compound; method; interface dipole [eV]
Fm-3m LiF(100) on Pnma NdGaO3(001); ML-r2SCAN+rVV10; -1.1
MgO(100) covered by CoAl(110); ML-r2SCAN+rVV10; 1.8
BaSnF6(01-12) covered by TiAlN2(001) [rock salt (100)]; ML-r2SCAN+rVV10; -1.9
P-4m2 Ga2AsP(001) [zincblende (100)] on I4/mmm Nd2O2Te(101); ML-r2SCAN+rVV10; 2.4
P63/mmc InGaO3(0001) on R-3m CaCN2(01-12); ML-r2SCAN+rVV10; 0.8
Fd-3m MgAl2O4(110) on Pnma LaInO3(100); ML-r2SCAN+rVV10; 0.7
F-43m TiPtGe(110) on Fm-3m GeTe(100); ML-r2SCAN+rVV10; -0.1
TlF3(101) covered by AlInP2(100) [zincblende (110)]; ML-r2SCAN+rVV10; -1.3
CaWO4(112) covered by B6O(0001); ML-r2SCAN+rVV10; 1.2
CsH(100) covered by Ni(111); ML-r2SCAN+rVV10; 3.8
TbN(100) covered by InGaN2(010) [wurtzite (10-10)]; ML-r2SCAN+rVV10; 1.3
La2TiO5(100) covered by NaI(100), lattice match 2; ML-r2SCAN+rVV10; 0.7
cubic CdSe(110) covered by Ta5B6(010); ML-r2SCAN+rVV10; 0.9
LaVO4(001) covered by TiAl(101), lattice match 2; ML-r2SCAN+rVV10; 0.3
CaCd2As2(0001) covered by Ca3BiN(110); ML-r2SCAN+rVV10; -1.7
Imm2 SrSi6N8(100) on I-42d CuBSe2(101), fit 2; ML-r2SCAN+rVV10; 0.2